Estimates, from a fitted model

For each compound: ML-estimated volume per atom [Å³]; ML-estimated heat of formation [eV/atom]; ML-estimated rigidity modulus [GPa]; ML-estimated heat conductivity [W/(m K)]; ML-estimated modulus of elasticity [GPa]
K₄Ta₂₁O₂₅, 12.58, -2.3, 120, 15.2, 297
O₂Ni, 9.76, -0.77, 55, 61, 136
Na4Sc2Nb3O12 [C2/c], 12.32, -3.0, 54, 2.36, 138
ZrCr₃Sb₅, 21.1, -0.31, 51, 4.12, 125
Ba₂PrCu₃S₇, 21.9, -1.4, 29, 0.77, 73
Ti₃In₄Si₃Ag₆O₂₁, 12.36, -2.1, 47, 1.46, 125
Cu₂Hg₂OF₆, 13.03, -1.5, 23, 1.11, 63
NaCuO₁.₉₈Sb₀.₀₂, 11.61, -1.2, 34, 6.7, 86